Machine-learning estimates, not calculations

ZrTe₅(010) deposited on body-centered cubic W(111) by ML-predicted r²SCAN+rVV10 -> ideal work of separation 1.91 J m⁻²
LaH₂(111) deposited on AgScSe₂(101̄0) by ML-predicted r²SCAN+rVV10 (remark: this method failed a lab check: work of separation) -> ideal work of separation 1.67 J m⁻²
TiC(100) deposited on CaTi₂O₄(001) by ML-predicted r²SCAN+rVV10 -> ideal work of separation 2.02 J m⁻²
Ni₃P(100) deposited on Na₃OCl(100) by ML-predicted r²SCAN+rVV10 (remark: this method failed a lab check: work of separation) -> ideal work of separation 1.82 J m⁻²
RuAl(110) deposited on Cu₃TaTe₄(110) by ML-predicted r²SCAN+rVV10 (remark: this method failed a lab check: work of separation) -> ideal work of separation 1.26 J m⁻²
ZnRh₂O₄(100) deposited on NaBr(100) by ML-predicted r²SCAN+rVV10 -> ideal work of separation 1.05 J m⁻²
Ta₂AlC(0001) deposited on YH₂(111) by ML-predicted r²SCAN+rVV10 -> ideal work of separation 2.63 J m⁻²
RuO₂(110) deposited on Li₃Sb(100) by ML-predicted r²SCAN+rVV10 (remark: this method failed a lab check: work of separation) -> ideal work of separation 2.24 J m⁻²